Task: estimate the ML-r²SCAN+U+rVV10 result for trigonal CrGaSbO$_{6}$ [P-31m] (remark: without LO-TO splitting).
Answer: ω$_{max}$(Γ) 753 cm-1

Task: estimate the ML-RPBE result for the (31-1) surface of Y2Hf2C3 [C2/m].
Answer: OH adsorption energy using the revised PBE functional of Hammer, Hansen and Nørskov -2.12 eV